Machine-learning estimates, not calculations

HfO2 (space group Pca21), W on Hf's site next to interstitial Li; ML-estimated HSE06; E_bind for W_Hf′′′′ + Li_i^• → (W_Hf–Li_i)′′′ (positive means attraction): 1.58 eV
diamond cubic Si (space group Fd-3m), Na–Al defect pair (Na_i–Al_Si); ML-estimated HSE06; E_bind for neutral pair from neutral constituents (positive means attraction): 1.71 eV